| formula | space group | functional | remark | result |
|---|---|---|---|---|
| Li1 O2 Pb1 Rb1 | C2/m | ML-r2SCAN+U | - | bulk modulus 27.5 GPa |
| Ga1 Hf1 Sc2 Si3 | P2<sub>1</sub>/m | ML-r2SCAN | - | predicted band gap 0.00 eV |
| amorphous Ga0.7Mg0.3O1.35 on InAlAs2 | - | ML-r2SCAN with hybrid band edges | a learned potential made the glass; this method failed a lab check | electron barrier 0.09 eV |
| Pnma GdAlO3(100) on Pnnm InS(100) | - | ML-r2SCAN+rVV10 | this method failed a lab check | work of separation 0.72 J/m² |